Surrogate-model predictions

ML-r2SCAN+rVV10 predicts that a 1T-PtTe₂ (0001)/hexagonal Mg (101̄0) junction has a work of separation of 0.91 J/m². ML-r2SCAN+rVV10 predicts that a B2 NdCd (110)/tetragonal ZnSnP₂ (110) junction (remark: this method failed a lab check: work of separation) has a work of separation of 2.11 J/m².